Task: estimate the ML-DFT (r2SCAN) result for a C1 Ga2 O1(110) slab [Pna2_1].
Answer: IP 5.1 eV

Task: estimate the ML-r²SCAN+rVV10 result for Hf0.35Ti0.28Lu0.19Al0.18O1.81 glass (remark: a learned potential made the glass).
Answer: formation energy -3.6 eV/atom

Q: What does ML-DFT (r2SCAN) give for neutral Va_N in Co2 In3 Li1 N1 [Fd-3m] (N-rich chemical potentials)?
A: The formation enthalpy is 1.3 eV.

Q: What does ML-DFT (r2SCAN) give for Sc and Sr on each other's sites in B3 O9 Sc1 Sr3 [R-3] (charge: 0)?
A: The formation energy of a pair of neighbouring anti-site defects is 1.8 eV.